Machine-learning estimates, not calculations

Compound; System; Theory; Rate-limiting migration barrier [eV]
bixbyite Sc2O3; Co_int with charge 0; ML-HSE06; 0.82